Neural-network predictions for known or invented materials (not calculations)

formula, space group, system, functional, result
CsNa2BS3(011) surface, #59, from the bulk band edges, ML-r2SCAN, VBM depth below vacuum 4.25 eV
CaTeSe2, #113, -, ML-G0W0 with spin-orbit coupling, predicted band gap Eg 1.53 eV